compound  symmetry  case  method  remark  result
Fe(110)/N-terminated Ta2N(−12−11)  -  -  ML-r2SCAN+rVV10  this method failed a lab check  interfacial cleavage energy 3.83 J/m2
Cu3Au(111) on KCl(001) (rock salt structure)  -  -  ML-r2SCAN+rVV10 with HSE06 band edges  -  φ_Bn 3.10 eV
CaLa7Mn8O24  Pm  -  ML-r2SCAN+U  -  bulk modulus B_0 169 GPa
YRhGa3Ge  I4mm  -  ML-r2SCAN  -  bulk modulus B_0 98 GPa
V(110)/WO3(010)  -  -  ML-r2SCAN+rVV10  this method failed a lab check  interfacial cleavage energy 3.12 J/m2
Cu2TiF6  P42/mnm  Nb at the Ti position  ML-r2SCAN with HSE06 band edges  further charges may be stable  (0/+) charge transition level above the VBM 1.11 eV
Ta3Tl gate electrode on ZrO2  -  -  ML-r2SCAN  a learned potential made the glass  work of separation W_sep without relaxation 1.52 J/m2
Pb5N17O23(AsO4)5  Cm  -  ML-r2SCAN  -  m_e* 12.7 m_0